Values estimated by a neural network for materials that may not exist

With ML-r²SCAN+D3, we obtain for a-GeSbTeS (atomic ratio Ge:Sb:Te:S = 27:13:33:27) (remark: a learned potential made the glass) an energy of formation of -0.1 eV per atom.

Calculations on F-43m GaP(110) on Pnnm InS(101) with ML-r²SCAN+rVV10 with HSE06 band edges yield a valence band offset Ev(GaP) − Ev(InS) of 0.4 eV.

With ML-r²SCAN+rVV10 with HSE06 band edges, we obtain for Sb(0001) on Sn-ended SrSnO3(010) (orthorhombic perovskite structure) a ΦBn of 1.1 eV.

Calculations on the C₃₂H₂₈N₁₀O₄S₂ (101) surface (P1̄, #2) with ML-r²SCAN+rVV10 yield an ionisation energy of 5.4 eV.